Machine-learning estimates, not calculations

Crystal; Space group; System; Functional; Migration barrier [eV]
Ga2O3; C2/m; Ta migration by the interstitial mechanism, β-phase, charge +1; ML-estimated r²SCAN; 1.17
rock-salt zirconium nitride; Fm-3m; diffusion of the Ag_Zr-V_Zr complex; ML-estimated r²SCAN; 3.36
orthorhombic yttrium fluoride; Pnma; As_i migration, charge state +1; ML-predicted r²SCAN; 0.98
diamond-cubic silicon; Fd-3m; diffusion of the Zn_Si-V_Si complex, charge state -4; ML-predicted r²SCAN; 1.74
CoSi2; Fm-3m; Au migration by the vacancy mechanism, fluorite-type, on Si's site, paired with a vacancy of Si; ML-r²SCAN; 1.75
3C-silicon carbide; F-43m; diffusion of the In_C-V_C complex, charge state -2; ML-estimated r²SCAN; 5.51
zinc-blende indium phosphide; F-43m; N_i migration, charge state +2; surrogate r²SCAN; 1.53
C54 titanium disilicide; Fddd; diffusion of the Mo_Si-V_Si complex; surrogate r²SCAN; 1.75
fluorite-type calcium fluoride; Fm-3m; Br_i migration, charge state +1; ML-predicted r²SCAN; 1.12
rock-salt magnesium oxide; Fm-3m; diffusion of the Fe_Mg-V_Mg complex, charge state +1; estimated HSE06; 2.98